Compound, Space group, Functional, Remark, Result
orthorhombic Yb₂Al₄Fe₃Ir₄, Immm, ML-PBEsol with spin–orbit coupling, -, ρ(300 K) 64 μΩ cm
Pm-3m MgAg(110) on P-3m1 HfS2(0001), -, ML-r2SCAN+rVV10 with HSE06 band edges, this method failed a lab check, Schottky barrier to the conduction band 0.23 eV
amorphous Sb₂₅Se₃₉Te₃₆, -, ML-r2SCAN+rVV10, a learned potential made the glass, E_form -0.04 eV atom⁻¹
(0001)-oriented rhombohedral RbLaNp₂Te₄ surface, R3̄m, ML-r2SCAN meta-GGA, -, vacuum work function 1.43 eV